Surrogate-model predictions for known or invented materials (not first-principles results)

Calculations on trigonal CsRbCd2Sb2 (P-3m1, no. 164) with ML-r2SCAN+rVV10 shifted to the HSE06 gap yield a predicted absorption onset relative to the band gap of 0.032 eV.

Calculations on orthorhombic Ca6Mg2SeS7 (Cmmm, no. 65) with ML-r2SCAN+rVV10 yield a spacing of the two lowest CBs of 0.09 eV.

With ML-r2SCAN, we obtain for orthorhombic Hf2VCrIr5Pt (Pmmm, no. 47) a B/G of 2.02.

Calculations on orthorhombic LiCrSnSe4 (Imma, no. 74) with ML-r2SCAN yield an energy separation to the next valence band of the same spin of 0.008 eV.

With ML-r2SCAN, we obtain for orthorhombic BaMgAg2 (Pmmm, no. 47) an ε_2^inter(5 eV) of 2.99.

With ML-r2SCAN+rVV10, we obtain for monoclinic Ca6Mn4In2Bi11 (C2/m, no. 12) a predicted SOC-corrected band gap of 0.00 eV.

Calculations on monoclinic Ga16Si8Te7O (C2, no. 5) with ML-r2SCAN yield a Fröhlich coupling constant α for electrons of 0.168.

With ML-r2SCAN+rVV10, we obtain for non-crystalline Si0.66La0.28Ca0.06O0.652N0.765 (remark: a learned potential made the glass) a mean cationic coordination number ⟨CN⟩ of 4.95.

Calculations on monoclinic Tl2TeAs4 (C2/m, no. 12) with ML-HSE06 yield a predicted minimum vertical gap between the valence and conduction bands of 0.76 eV.

With ML-r2SCAN, we obtain for monoclinic Y2TiHfCo4 (P2/m, no. 10) a hyperbolic bandwidth of 0.000 eV.

With ML-r2SCAN, we obtain for orthorhombic La2AcP2O (Amm2, no. 38) a reflectivity (633 nm) of 25.5 %.

With ML-r2SCAN, we obtain for BaNiSb6 (P4/mmm) a first (lowest) plasmon energy of 13.2 eV.